Neural-network predictions (not calculations).

According to ML-DFT (r2SCAN), AgRh2PdB (P4/mmm) has an estimated bandgap energy of 0.00 eV.